Machine-learning estimates, not calculations

Ce(111)/Li₂O(111) interface | ML-estimated r2SCAN+rVV10 (remark: this method failed a lab check: a work of adhesion's change between two substrates) | work of separation W_sep 0.68 J/m²
HfS₂(0001) with a B₁₃C₂(0001) overlayer | ML-estimated r2SCAN+rVV10 (remark: this method failed a lab check: work of separation) | work of separation W_sep 1.17 J/m²
I-43d Y2C3(110) on Pm-3m Ni3Ge(110) | ML-estimated r2SCAN+rVV10 | work of separation W_sep 3.55 J/m²
Ta₃Al₂C(110) with a TaSe₃(001) overlayer | ML-estimated r2SCAN+rVV10 | work of separation W_sep 2.07 J/m²
V(110) on Y2SiO5(−111) (X2 oxyorthosilicate structure) | ML-estimated r2SCAN+rVV10 (remark: this method failed a lab check: a work of adhesion's change between two substrates) | work of separation W_sep 1.59 J/m²
RbIO₃(112̄0) with a NaCl(110) overlayer | ML-estimated r2SCAN+rVV10 | work of separation W_sep 0.36 J/m²
Fm-3m Au(100) on P6/mmm ThIr5(0001) | ML-estimated r2SCAN+rVV10 | work of separation W_sep 3.39 J/m²
monoclinic MoO₂(101̄) with a TiAlN₂(001) [rock salt (100)] overlayer | ML-estimated r2SCAN+rVV10 | work of separation W_sep 2.67 J/m²
Co₂MnSn(110) with a Pd(111) overlayer | ML-estimated r2SCAN+rVV10 | work of separation W_sep 4.07 J/m²
Pm-3m Ni3Si(110) on Fd-3m YNi2(110) | ML-estimated r2SCAN+rVV10 | work of separation W_sep 4.9 J/m²
Pt₃Te₄(0001) with a Ni(110) overlayer | ML-estimated r2SCAN+rVV10 | work of separation W_sep 2.42 J/m²
RuB₂(110) with a ZrSi₂(021) overlayer | ML-estimated r2SCAN+rVV10 | work of separation W_sep 2.78 J/m²
Pm-3m TbHg(100) on P63/mmc V2GaC(10-10) | ML-estimated r2SCAN+rVV10 | work of separation W_sep 2.56 J/m²
RbAlF₄(100) with a CsCuO(010) overlayer | ML-estimated r2SCAN+rVV10 | work of separation W_sep 0.62 J/m²
Zr(0001)/BaO(110) interface | ML-estimated r2SCAN+rVV10 (remark: this method failed a lab check: a work of adhesion's change between two substrates) | work of separation W_sep 2.18 J/m²
P63/mmc Co(0001) on P6/mmm CoSn(0001) | ML-estimated r2SCAN+rVV10 | work of separation W_sep 3.88 J/m²
NbRu(110) with an AuSn₄(110) overlayer | ML-estimated r2SCAN+rVV10 | work of separation W_sep 2.71 J/m²
SnO(001) with a Cu₃Au(100) overlayer | ML-estimated r2SCAN+rVV10 (remark: this method failed a lab check: work of separation) | work of separation W_sep 1.42 J/m²
Mo₂GaC(0001) with a Pt₂B(0001) overlayer | ML-estimated r2SCAN+rVV10 | work of separation W_sep 5.5 J/m²
B₆O(101̄1) with a Cd(0001) overlayer | ML-estimated r2SCAN+rVV10 (remark: this method failed a lab check: work of separation) | work of separation W_sep 1.82 J/m²
ZnSb(100) with a bcc W(110) overlayer | ML-estimated r2SCAN+rVV10 (remark: this method failed a lab check: work of separation) | work of separation W_sep 2.58 J/m²
SnO₂(110) with a Tc(0001) overlayer | ML-estimated r2SCAN+rVV10 (remark: this method failed a lab check: work of separation) | work of separation W_sep 2.07 J/m²
TiO₂(100) (P4₂/mnm) with a SrCuAs(101̄0) overlayer | ML-estimated r2SCAN+rVV10 | work of separation W_sep 0.58 J/m²
RhTe(101̄1) with a Nb(110) overlayer | ML-estimated r2SCAN+rVV10 | work of separation W_sep 3.4 J/m²
LaScO₃(111) with a CuAl₂(211) overlayer | ML-estimated r2SCAN+rVV10 (remark: this method failed a lab check: work of separation) | work of separation W_sep 1.63 J/m²
Bi₂TeO₆(010) with a Hf₅Ge₃(101̄0) overlayer | ML-estimated r2SCAN+rVV10 (remark: this method failed a lab check: work of separation) | work of separation W_sep 5.27 J/m²
Mg₂Sn(110) with a Li(110) overlayer | ML-estimated r2SCAN+rVV10 (remark: this method failed a lab check: work of separation) | work of separation W_sep 1.34 J/m²
P-6m2 ZrTe(10-10) on P63/mmc Nb2GaC(0001) | ML-estimated r2SCAN+rVV10 | work of separation W_sep 2.41 J/m²
I4/mmm MoSi2(101) on P63/mmc Ti(10-10) | ML-estimated r2SCAN+rVV10 | work of separation W_sep 4.48 J/m²
Pnma PdSi(011) on P63/mmc Ru(0001) | ML-estimated r2SCAN+rVV10 | work of separation W_sep 3.68 J/m²
Al(111)/4H-structured SiC(101̄0) interface | ML-estimated r2SCAN+rVV10 (remark: this method failed its lab check) | work of separation W_sep 2.6 J/m²
Fm-3m TaC(100) on P212121 ZnO2H2(001) | ML-estimated r2SCAN+rVV10 (remark: this method failed a lab check: work of separation) | work of separation W_sep 1.15 J/m²